Estimates, from a fitted model

# ML-estimated lattice constant a [angstroms]; ML-estimated highest optical mode frequency [wavenumbers]
MnFeNi (space group Fm-3m) 3.348 280
SrMnP2Ag2O8 (space group P-3) 6.69 1070
CeFeP (space group I41md) 4.523 349
Mn3RhN0.6Li0.15 (space group Pm-3m) 4.301 548
EuC2S2O2 (space group R3c) 10.92 1516
Li7PSe6 (space group P213) 9.68 499
Ba12Mn17O29 (space group F-43m) 5.487 443
SbAgI6 (space group R-3) 8.31 163
Ba3Fe2O5F2 (space group I4/mmm) 4.104 626
La4Cu6S9O36 (space group R3c) 8.51 1217
SrBaMn3As2O2 (space group I4/mmm) 4.165 415
AgZnGeF6 (space group Fd-3m) 8.11 645
K2CoGeSe4 (space group I-42m) 8.07 305
Al1.7Cu0.3NiAs2 (space group I4/mmm) 4.469 381
DyBNi3 (space group Pm-3m) 4.023 552
Cs2F6NaSc (space group Fm-3m) 8.68 494
Sn0.55Ca0.45S (space group Fm-3m) 5.787 257
Y0.2La0.2Pr0.2Sm0.18Nd0.02Tb0.2B6 (space group Pm-3m) 4.886 1225
ZnHBrO (space group P63mc) 4.166 2492
SrAl4Ga (space group P6/mmm) 5.021 342
LaCrSSeO (space group P4/nmm) 4.306 530
CoSi3 (space group Im-3) 5.964 446
Nb0.06Ag3W4.94 (space group Im-3m) 3.882 253
Fe4B2Sn3 (space group P4/mmm) 4.858 578
YAu4 (space group I4/m) 7.33 175
Mg3Cr2C3O12 (space group Ia-3d) 8.44 1507
Zn0.8Fe0.2S (space group P6_3mc) 4.177 350
RbSi3 (space group I-4m2) 9.28 540
Cs3SI (space group Pm-3m) 5.561 155
HoFe10Ta2 (space group I4/mmm) 7.67 330
Tl0.93Cu4.07Ba2Sr3O11 (space group P4/mmm) 3.905 582
La2Ni1.59Pt0.08Cd (space group P4/mbm) 8.83 184